Properties predicted by machine learning for real and hypothetical materials.

compound & symmetry & method & remark & result \\
\hline
Si0.375Ge0.625–Si0.09375Ge0.90625 heterointerface, (110) orientation, at the in-plane lattice constant of Si & - & ML-HSE06+SOC & this method failed a lab check & valence band offset Ev(Si0.375Ge0.625) − Ev(Si0.09375Ge0.90625) -0.30 eV \\
non-crystalline Hf30.8Y3O66.2 & - & ML-r2SCAN+rVV10 & a learned potential made the glass & material density 9.17 g cm⁻³ \\
P-3m1 Ta2C(0001) on Fm-3m Cu(111), fit 3 & - & ML-r2SCAN+rVV10 & this method failed a lab check & interfacial work of separation 4.50 J/m² \\
Sr3LaBi6O11 & Fm-3m, #225 & ML-r2SCAN & - & unscreened plasma frequency 2.45 eV \\
Yb2Sn4SbP3 & P2 & ML-r2SCAN+rVV10 & - & G-modulus 27.8 GPa \\
Ti with Cl in solid solution (850 K) & - & ML-r2SCAN & - & grain-boundary segregation free energy ΔG_seg -0.36 eV \\
tungsten diselenide (0001)/thorium oxysulfide (001) & - & ML-r2SCAN+rVV10 with HSE06 band edges & - & valence band offset Ev(WSe2) − Ev(ThOS) 1.54 eV \\
CaP2O3(OH)2 & P21 & ML-r2SCAN+rVV10 & - & B0 40.0 GPa \\